At the ML model of a dielectric-dependent hybrid+SOC level, BaHf0.75Ti0.25O3/LaAl0.5Y0.5O3 on SrZr0.75Sn0.25O3(001) (remark: this method failed a lab check) shows a conduction band offset ΔEc (positive if lower in the first layer) of 2.3 eV.
At the ML-HSE06+SOC level, the interface of In₀.₂₅Ga₀.₇₅As₀.₅Sb₀.₅ with HgCdSe (43.75% Hg), coherently strained to (001)-oriented InP (remark: this method failed a lab check) shows a conduction band offset ΔEc (positive if lower in the first layer) of -0.8 eV.
According to ML-DFT-r2SCAN, Ru₃Pt in contact with a-HfO₂, with 4.5 interfacial O atoms per nm² (remark: a learned potential made the glass) has a work of separation with slabs frozen at the interface geometry of 2.1 J m-2.
According to ML-r2SCAN+rVV10, NaCrGeSe3 in P21/m has a hole mass of 0.9 m0.
According to ML-r2SCAN with hybrid band edges, the a-Sn₀.₈Ta₀.₂O₂.₁/4H-SiC interface (remark: a learned potential made the glass; this method failed a lab check) has a conduction-edge offset (insulator minus the semiconductor) of -1.4 eV.
According to ML-DFT-r2SCAN, B₄CePd₄ in Pmn2₁ has a heat of formation of -0.4 eV per atom.
At the ML-DFT-r2SCAN level, MgRuSr in P4/nmm shows a bulk modulus of 34 GPa.
According to ML-DFT-r2SCAN, the (112) surface of LaPtSi3 in P42/nmc has a specific surface energy of 1.2 J m-2.
At the ML-RPBE level, the (010) surface of La10Hf4Mo6C15 in C2/m shows a H adsorption energy (RPBE) of -0.9 eV.
At the ML-r2SCAN, quasi-harmonic to first order level, Ag₂CeLaO₂Te₂ in P4mm shows an average linear CTE at 300 K (r2SCAN) of 16 ppm/°C.
At the ML-DFT-r2SCAN level, MgTiZn₆ in Amm2 shows a predicted VBM–CBM gap of 0.0 eV.
According to ML-DFT-HSE06, a silicon monovacancy in Cs₂SiTe₃ in C2/m (remark: further charges may be stable) has an acceptor ionization energy (-/0) of 1.3 eV.
At the ML-r2SCAN on a learned potential's paths level, silicon hopping between interstitial positions in C₆Mo₇Si₈ in P6/m (path: the easiest) shows a migration barrier Em of 0.8 eV.
According to ML-DFT-r2SCAN, glassy Pb₀.₈₃Ge₀.₁₇O₁.₁₇ (remark: a learned potential made the glass) has a static dielectric constant ε0 of 18.
At the ML model of a learned potential level, glassy Si₀.₈₃Ta₀.₁₁Ti₀.₀₆O₂.₀₆ shows a mass density of 2.7 g/cm^3.
According to ML-r2SCAN+rVV10 with HSE06 band edges, Pt (001) deposited on lithium metasilicate-type Li₂SiO₃ (100) has an electron barrier height of 4.0 eV.